These calculated values have been blurred a little, so none is exact

Calculations on nitrogen hopping between interstitial positions in fluorite-type CaF2 (No. 225) (1- charge state, unpaired electrons: 2) with approximate r²SCAN yield a migration barrier (in all three dimensions) of 0.71 eV.

With approximate HSE, we obtain for argon hopping between interstitial positions in 4H-SiC (No. 186) (neutral charge state) (remark: At the highest saddle the closed shell isn't the lowest electronic state) a migration barrier (within the (0 0 1) plane) of 2.04 eV.

Calculations on Ca migration by the interstitial mechanism in LiTaO3 (R3c) (rhombohedral, charge +2) with approximate r²SCAN (remark: In r2SCAN the search met a form with two or more host atoms on other elements' sites, 3.2 eV under the path's top) yield a migration barrier (in all three dimensions) of 4.88 eV.

Calculations on hafnium hopping between interstitial positions in α-quartz SiO2 (No. 154) (4+ charge state) with approximate r²SCAN (remark: r2SCAN's barrier changed by +0.37 eV from the smaller supercell to the larger, so it may not be converged in the cell's size) yield a migration barrier (along [0 0 1]) of 1.09 eV.

With approximate r²SCAN, we obtain for carbon hopping between interstitial positions in tetragonal SnO (No. 129) (2- charge state) (remark: In r2SCAN a form with the displaced host atom further from the guest, or the host further rearranged, lies up to 0.8 eV below the lowest compact form) a migration barrier (within the (0 0 1) plane) of 1.36 eV.

Calculations on cobalt hopping between interstitial positions in hexagonal BN (No. 194) (1+ charge state, unpaired electrons: 2) with approximate r²SCAN yield a migration barrier (within the (0 0 1) plane) of 1.16 eV.

Calculations on antimony hopping between interstitial positions in monoclinic ZrO2 (No. 14) (5+ charge state) with approximate r²SCAN (remark: r2SCAN's barrier changed by -0.31 eV from the smaller supercell to the larger, so it may not be converged in the cell's size) yield a migration barrier (along [1 0 1]) of 2.2 eV.

Calculations on carbon hopping between interstitial positions in zinc-blende ZnSe (No. 216) (neutral charge state, unpaired electrons: 2) with approximate r²SCAN (remark: If the spin changes on the way, to 0 unpaired electrons, the barrier in r2SCAN could be as low as 0.99 eV; If the spin changes on the way, to 0 unpaired electrons, the barrier in HSE06 could be as low as 0.88 eV; In r2SCAN, in the smaller cell, this record's own spin lies at only 0.86 eV at the highest saddle of the path with 0 unpaired electrons) yield a migration barrier (in all three dimensions) of 1.41 eV.